Machine-learning estimates, not calculations

2H-WS2 (space group P63/mmc), Si on W's site next to Y on W's site by estimated HSE06 (remark: shallow levels aren't counted) => transition level above valence band (-1/-2) 0.77 eV
wurtzite BeO, In on interstitial sites, q = +1 by ML-estimated HSE06 => energy barrier for diffusion (excluding formation) 0.93 eV
quartz-type GeO2, one C atom in place of a host O atom with substitutional Y on the Ge site as its nearest neighbour by ML-HSE06 (remark: shallow levels aren't counted) => charge transition level (+1/0) below the conduction band minimum 2.13 eV
zinc-blende CdTe, one Hf atom in place of a host Cd atom with an interstitial Cd atom as its nearest neighbour by surrogate HSE06 (remark: shallow levels aren't counted) => thermodynamic +4/+2 level above the valence band 0.62 eV
HfO2 (space group Pca21), Be migration by the vacancy mechanism, polar orthorhombic, on Hf's site, paired with a vacancy of Hf, charge -6 by surrogate HSE06 => migration barrier 2.13 eV
wurtzite ZnO (space group P63mc), N_O-S_O complex by surrogate HSE06 (remark: shallow levels aren't counted) => energy of the 0/-1 transition below the conduction band bottom 0.92 eV
In0.5Ga0.5As, with In and Ga in alternate (001) planes (the real alloy is mostly random), single As vacancy next to P at a site normally held by As by ML-estimated HSE06 => binding energy with the Fermi level at the conduction band's bottom 0.12 eV
SnO, Ge atom at an interstitial site carrying total charge +2, tetragonal by ML-predicted r2SCAN => migration barrier 1 eV
α-Al2O3, O vacancy paired with a C atom at an interstitial site by ML-predicted HSE06 => energy lowering upon pairing, v_O(+1) + C_i(+1) → v_O–C_i(+2) 2.1 eV
cuprite cuprous oxide, interstitial vanadium diffusion, +3 charge state by ML-predicted r2SCAN meta-GGA => migration barrier 0.95 eV
InGaZnO4 (space group P2/m), first-neighbour pair formed by Ta occupying one Zn site and an empty Zn lattice site, an ordered alloy by surrogate HSE06 => charge-neutral pair binding energy 5.44 eV
zinc-blende InP, nearest-neighbor pair of interstitial Fe and C at a P site by ML-estimated HSE06 => binding energy evaluated at the conduction band's bottom 0.28 eV
LiTaO3 (space group R3c), +1 state of the Co interstitial, rhombohedral by ML-r2SCAN => long-range migration barrier 1.43 eV
HfZrO4 (space group Pc), Be_Zr-C_O pair, an ordered alloy by estimated HSE06 (remark: shallow levels aren't counted) => +2/0 level, VBM-referenced 3.62 eV
zinc-blende SiGe (space group F-43m), H on Si's site next to interstitial H, an ordered alloy by surrogate HSE06 (remark: shallow levels aren't counted) => -1/-2 ionization level above the VBM 0.53 eV
antiferrodistortive SrTiO3, single C interstitial immediately neighbouring the Ti_i defect by surrogate HSE06 => binding energy of the pair in charge state +8 -0.54 eV